README: all listed values are machine-learned estimates of what the stated method would give and should not be cited as calculations or measurements. Some random noise has been added.

Estimated HSE06 | Si (Fd-3m) with interstitial Na sitting right next to the Te_Si substitutional defect | pair binding energy (energy of the isolated neutral defects minus that of the neutral pair) | about 0.33 eV
The entry for SiGe (F-43m) with a single Zr atom replacing Si sitting right next to La substituting for Ge records the estimated HSE06 pair stabilization energy (energy saved by combining two neutral defects into a neutral complex) as 2.4 eV.
Our estimated HSE06 estimate of the pair binding energy for interstitial Co immediately neighbouring a single Ag atom replacing Ge in Ge (remark: all defects neutral) is about 1.1 eV.
The predicted pair binding energy (energy of the isolated neutral defects minus that of the neutral pair) for a complex of a single Ag atom replacing Ge and Cu at a site normally held by Ge at nearest-neighbour separation in Ge (Fd-3m), using estimated HSE06, is about 0.9 eV.
The trap binding energy (last interstitial only, all species neutral, positive if trapped) for an extra Cl atom between lattice sites trapped by a vacancy decorated with four Zn on adjacent substitutional sites in Si, according to estimated HSE06, is 5.4 eV.
For reference, the estimated HSE06 pairwise binding energy for one Ru atom in an interstitial position directly beside substitutional Ta on the Si site in SiGe (remark: all defects neutral) is about 1.5 eV.
Going by estimated HSE06, the total neutral-cluster binding energy for a cluster of two Ga and one C substituted next to a vacancy in germanium should be 1.39 eV.
The sequential binding energy (energy with which the preformed neutral cluster holds one further neutral interstitial) for one Cu atom in an interstitial position held at a vacancy with four Al on neighbouring lattice sites in germanium, according to estimated HSE06, is 1.8 eV.
For F at a site normally held by Ge in the first coordination shell of As at a site normally held by Ge in SiGe, ordered as zinc blende (the real alloy is random), we find the estimated HSE06 neutral-pair binding energy (positive when the pair is more stable than its separate neutral parts) to be 0.8 eV.
The entry for Mn at a site normally held by Ge adjacent to one O atom in an interstitial position in SiGe records the estimated HSE06 binding energy (energy released when two neutral defects form a neutral pair) as 1.3 eV.
Based on estimated HSE06, the pairing energy (isolated neutral defects minus neutral pair, positive if bound) for vanadium occupying one Ge site paired with In on a host lattice site at nearest-neighbour distance in Ge is estimated at about 0.69 eV.
Estimated incremental binding energy (separate cluster and interstitial minus the combined complex, all neutral) for one Ni atom in an interstitial position trapped by the dopant-decorated vacancy Al4V in silicon (estimated HSE06): 1.95 eV.
Evaluating the total binding energy for a dopant-vacancy complex of composition MgGa2V in germanium (remark: all defects neutral) with estimated HSE06 gives 2.51 eV.
In estimated HSE06, the total binding energy associated with the dopant-decorated vacancy S3SbV in Ge (remark: all defects neutral) is 8.6 eV.
Property: binding energy (cost of moving the two defects far apart, all species neutral); system: interstitial Cu paired with an extra W atom between lattice sites at nearest-neighbour distance in silicon; estimated HSE06 value: 0.71 eV.
This section concerns Ge (Fd-3m) containing one S atom in an interstitial position and a single Co interstitial as nearest neighbours, whose complex binding energy (sum of the two neutral formation energies minus that of the neutral pair) in estimated HSE06 is 1.19 eV.
Estimated HSE06 | a cluster of one Te and one Se substituted next to a vacancy in Si (Fd-3m) | total association energy (energy released when the vacancy and all dopants come together, all species neutral) | about 5.4 eV
Estimated HSE06 predicts the pair stabilization energy (energy saved by combining two neutral defects into a neutral complex) for a single C interstitial immediately neighbouring the Cu_i defect in Ge (Fd-3m) to be 1.64 eV.
